monolayer PtSe2 in contact with NbS2 | ML-r²SCAN+rVV10 with HSE06 band edges (remark: this method failed a lab check) | n-SBH: 1.56 eV
monolayer SnS2 in contact with In (001) | ML-r²SCAN+rVV10 with HSE06 band edges (remark: this method failed a lab check) | n-SBH: 0.20 eV
monolayer PtTe2 in contact with NbC (100) | ML-r²SCAN+rVV10 with HSE06 band edges (remark: this method failed a lab check) | n-SBH: 0.50 eV
monolayer α-In2Se3 (octahedral In down) in contact with Al (100) | ML-r²SCAN+rVV10 with HSE06 band edges (remark: this method failed a lab check) | n-SBH: -0.01 eV